Properties predicted by machine learning for real and hypothetical materials:

We ran an ML model of a dielectric-dependent hybrid + spin-orbit coupling on the interface of NaSbO3 with LaAlO3, pseudomorphic on Na0.5Ag0.5Ta0.5Nb0.5O3(001) (remark: this method failed a lab check) and found that its barrier height for electrons going from the first layer to the second layer is 2.79 eV.
When Lu on the Mg site in Lu2Mg3O6 (#15) is calculated with ML-HSE06 (remark: further charges may be stable), the (0/+1) donor level above the valence band is 5.43 eV.
We ran ML-r2SCAN on C2ErGe2 (#127) and found that its bulk modulus B0 is 142 GPa.
We ran ML-r²SCAN+rVV10 on P2S6TlY (#4) (absolute temperature 300 K) and found that its lattice thermal conductivity κ_pure of isotopically pure material is 0.86 W/m·K.